CoGeAl (Pnma, no. 62) by ML-r²SCAN -> electrical resistivity at 300 K 28.8 uOhm cm
Pt$_{5}$Co$_{4}$ (I4/mmm, no. 139) by ML-PBEsol -> electrical resistivity at 300 K 6.8 uOhm cm
Sc4Al6Ga3Co6B2 (C2/m) by ML-r²SCAN -> electrical resistivity at 300 K 53 uOhm cm
AgCd3 (P-6m2) by ML-PBEsol -> electrical resistivity at 300 K 5.8 uOhm cm
Pd$_{2}$ThSi$_{2}$ (I4/mmm, no. 139) by ML-PBEsol + spin-orbit coupling -> electrical resistivity at 300 K 18.0 uOhm cm
Ni$_{6}$Al$_{8}$MnO (P4/mnc, no. 128) by ML-PBEsol -> electrical resistivity at 300 K 14.9 uOhm cm
CoSe$_{3}$ (Cmcm, no. 63) by ML-PBEsol -> electrical resistivity at 300 K 42.7 uOhm cm
BiCuAlSb$_{3}$ (C2/m, no. 12) by ML-r²SCAN -> electrical resistivity at 300 K 48 uOhm cm